| Compound | Symmetry | System | Method | Remark | Result |
|---|---|---|---|---|---|
| Mg5Be7P8 | P21/m | - | ML-r2SCAN+rVV10 | - | shear modulus 57 GPa |
| F-43m BeTe(111)B on F-43m BP(110) | - | - | ML-r2SCAN+rVV10 with HSE06 band edges | - | valence offset (film less substrate) -0.09 eV |
| monoclinic Ca2AgHf2 | C2/m | - | ML-r2SCAN | - | formation energy 0.04 eV/atom |
| orthorhombic LaPtAg2 | Cmcm | - | ML-r2SCAN | - | formation energy -0.58 eV/atom |
| monoclinic Zr2NiCu | P21/m | - | ML-r2SCAN | - | bulk modulus 132 GPa |
| orthorhombic HfZrSe9S | Pmc21 | - | ML-r2SCAN+rVV10 | - | predicted band gap 0.66 eV |
| tetragonal double perovskite strontium zinc tungstate | - | - | ML-r2SCAN | - | electron effective mass 2.15 m_e |
| La2Sb/O-terminated diamond(110) contact | - | - | ML-r2SCAN | - | interface energy -3.54 J/m² |
| trigonal CsSr2Br5 | P-3m1 | - | ML-HSE06 | - | predicted band gap 5.54 eV |
| orthorhombic Mn3NiRh4 | Pmmm | - | ML-r2SCAN | - | bulk modulus 191 GPa |
| IrNb4Al | P4/mmm | (110) surface | ML-LDA | - | surface energy 2.47 J/m2 |
| film of hexagonal Pt2B(0001) on tetragonal KAgO(101) | - | - | ML-r2SCAN+rVV10 | this method failed a lab check | work of separation 1.16 J/m² |